Formula & Space group & Case & Functional & Remark & Result \\
\hline
NdScO3 & Pnma & (112) surface & ML-DFT-r2SCAN & 4f levels left out & ionization potential (IP) 6.19 eV \\
amorphous HfO$_{2}$–LaRu interface & - & - & ML-DFT-r2SCAN & a learned potential made the glass & W$_{sep}$ (unrelaxed) 2.64 J/m² \\
In$_{0.375}$Ga$_{0.625}$As/ZnSe$_{0.9375}$Te$_{0.0625}$ heterojunction on a (001) GaAs substrate & - & - & ML-HSE06+SOC & this method failed a lab check & VBM of the first layer relative to the second layer 0.90 eV \\
monoclinic RbC$_{4}$O$_{3}$SF$_{9}$ & P2$_{1}$/c & - & ML-DFT-r2SCAN & - & high-frequency dielectric constant ε$_{∞}$ (r2SCAN) 2.02 \\
tetragonal Bi$_{2}$MgO$_{4}$ & P4$_{2}$/mbc & $\mathrm{F_{O}}$ & ML-DFT-HSE06 & further charges may be stable & donor level (0/+) above E$_{v}$ 3.17 eV \\
tetragonal Co$_{4}$LuGe$_{2}$ & P4$_{2}$/mnm & - & ML-DFT-PBEsol & - & intrinsic resistivity at 300 K 48 μΩ-cm \\
monoclinic Pt$_{4}$Zr$_{3}$As$_{4}$ & Pm & - & ML-DFT-r2SCAN & - & intraband plasma frequency 1.13 eV \\
trigonal NiAg$_{8}$ & P-31m & - & ML-DFT-r2SCAN & - & shear modulus 32.2 GPa \\
tetragonal Ta$_{3}$AsSe & I4mm & (100) surface plane & ML-r2SCAN+rVV10 & - & WF 4.00 eV \\
I-doped Rh at 550 K & - & - & ML-DFT-r2SCAN & - & Gibbs energy of GB segregation -1.33 eV \\
LaSc5Ga6 & Immm & - & ML-DFT-r2SCAN & - & shear modulus 31.1 GPa \\
tetragonal Ca$_{2}$SrSb$_{2}$ & P4 & at 300 K & ML-r2SCAN+rVV10 & - & κ$_{lat}$ without phonon-isotope scattering 2.06 W/m-K \\
triclinic Al$_{2}$GeO$_{5}$ & P-1 & $\mathrm{V_{O}}^{0}$, O-rich & ML-DFT-r2SCAN & - & E$_{f}$ 4.41 eV \\
orthorhombic CuVF$_{7}$ & Imma & - & ML-DFT-r2SCAN & without LO-TO splitting & highest optical phonon frequency at Γ 763 cm^-1 \\
film of amorphous La$_{0.6}$Ta$_{0.4}$O$_{1.9}$ on WS$_{2}$ monolayer & - & - & ML-r2SCAN with hybrid band edges & a learned potential made the glass; this method failed a lab check & conduction band offset (insulator relative to the semiconductor) 2.72 eV \\
orthorhombic GeSi$_{2}$ & Cmcm & silicon vacancy hopping, ion charge: 2, path: the easiest & ML-HSE06 on a learned potential's paths & - & migration barrier 0.45 eV \\